formula  symmetry  method  E_vac − E_F [eV]
Pd₃Sc(211) slab  Pm-3m, cubic  ML-r²SCAN  4.2